Estimates for ideal, clean interfaces

Ta$_2$N(10$\bar{1}$0) (P$\bar{3}$1m)/AlN(10$\bar{1}$0) (P6$_3$mc) interface / ML-r2SCAN+rVV10 (remark: this method failed a lab check: work of separation) / W$_{sep}$: 2.74 J m⁻²